Machine-learning estimates, not calculations

ML-hybrid DFT (HSE06) gives a substitutional Sb atom adjacent to an interstitial Cu atom in Si an E_bind for (Sb_Si–Cuᵢ)× from Sb_Si• + Cuᵢ× + e⁻ (energy released on pairing) of 0.25 eV.
ML-predicted hybrid DFT (HSE06) predicts that C replacing O adjacent to an interstitial Cl atom in argutite (GeO₂) has an E_bind for (C_O–Clᵢ)••••••• from C_O•••••• + Clᵢ• (energy released on pairing) of -0.73 eV.